formula  symmetry  functional  remark  result
cubic Ca<sub>3</sub>BiN(110)/cubic Ge(110), fit 2  -  ML-r²SCAN+rVV10  this method failed a lab check  work of separation 1.15 J/m²
V<sub>5</sub>ReSi<sub>2</sub>  No. 115  ML-r2SCAN meta-GGA  -  plasma frequency 2.60 eV